ML-r2SCAN+rVV10 gives Y3Ga3BiAs2Pt2 (space group P-3m1) a shear elastic modulus of 38.1 GPa.
ML-DFT (r2SCAN) predicts that BiPbPd (space group F-43m) has an electrical resistivity at 300 K of 25.7 μΩ·cm.